Estimated by a model fitted to DFT

Within ML-estimated HSE06, F substituting As and migrating via a As vacancy [+3] in AlAs in F-43m (zinc-blende) is found to have a hopping barrier for long-range diffusion of 2.44 eV.